formula; space group; case; functional; remark; result
Fd-3m MgAl2O4(110)/I-42d CuGaSe2(110) interface; -; -; ML-r2SCAN+rVV10; this method failed a lab check; work of separation 1.07 J m⁻²
K2Hf3Se6(Se2); C2/m, No. 12; (102) slab; ML-r2SCAN; -; ionization potential 5.33 eV
amorphous Mo70B30 oxide; -; -; ML-r2SCAN+rVV10; a learned potential made the glass; mass density 4.04 g/cm^3
Ti2Hf2CO3; R-3m; -; ML-r2SCAN; -; B_0 208 GPa
(Ac,Nb)O_x-inserted amorphous SiO2/HfO2 (inserted cations: 50% Ac, 50% Nb); -; -; ML-r2SCAN; "a learned potential made the glass; this method failed a lab check; the HfO2 is largely crystalline"; threshold-voltage change (ΔV_TH) -0.388 V
monolayer SnS on Mo(110); -; -; ML-r2SCAN+rVV10 with HSE06 band edges; this method failed a lab check; n-type barrier height 0.88 eV
germanium magnesium oxide glass (Mg/(Ge+Mg) = 0.1); -; -; ML-HSE06; a learned potential made the glass; predicted band gap E_g including band-tail states 4.56 eV
Cs2RbBAs2; C2/c, No. 15; -; ML-r2SCAN+rVV10; -; valence-band hole effective mass 1.64 mₑ
K4Sr15Ca25Pt6; P1, No. 1; -; ML-r2SCAN; -; B_0 14.5 GPa
Y3Zn deposited on a-SiO2; -; -; ML-r2SCAN; "a learned potential made the glass; this method failed a lab check"; metal gate effective work function 3.25 eV
Fe7In(310); Im-3m, No. 229; -; ML-r2SCAN; -; surface formation energy 1.98 J m⁻²
amorphous Ge91Al9 oxide; -; -; ML-r2SCAN; a learned potential made the glass; predicted band gap E_g including band-tail states 3.73 eV
Na5TbMo4O16; I4_1/a, No. 88; -; ML-r2SCANh; without LO-TO splitting; highest-frequency Γ mode without LO–TO splitting 961 1/cm
MgHgTe2; Pmc2_1, No. 26; antisite tellurium on the mercury sublattice; ML-HSE06; further charges may be stable; E(1+/0) - E_VBM 0.42 eV
Ba3V2Te8; R-3m, No. 166; -; ML-r2SCAN+rVV10; -; valence-band hole effective mass 0.49 mₑ
a-Y0.5Zr0.5O1.5N0.17/GaN; -; -; ML-r2SCAN with hybrid band edges; "a learned potential made the glass; this method failed a lab check"; conduction-band offset ΔE_c (barrier for electrons) 1.29 eV